crystal & symmetry & case & functional & remark & acceptor ionization energy (−1/0) [eV] \\
\hline
ordered In0.5Ga0.5P & #115 & phosphorus on the gallium site & ML-r²SCAN with HSE06 band edges & further charges may be stable & 1.67 \\
ordered Hf0.75Zr0.25O2 & #1 & manganese dopant on a hafnium site & ML-r²SCAN with HSE06 band edges & further charges may be stable & 2.14 \\
NiZn3O4 & #215 & zinc on the oxygen site & ML-r²SCAN with HSE06 band edges & further charges may be stable & 2.45 \\
SnAs2O5 & #15 & tin on the arsenic site & ML-r²SCAN with HSE06 band edges & further charges may be stable & 1.77 \\
MgAl2C2 & P-3m1 & Li on Mg's site & ML-HSE & further charges may be stable & 0.00 \\
SrSbF7 & #11 & interstitial fluorine & ML-HSE & further charges may be stable & 2.31 \\
BaSb2O6 & #162 & nitrogen dopant on an oxygen site & ML-HSE & further charges may be stable & 3.00 \\
ordered Mg0.2Cd0.8O & #8 & lithium dopant on a magnesium site & ML-HSE & further charges may be stable & 0.41 \\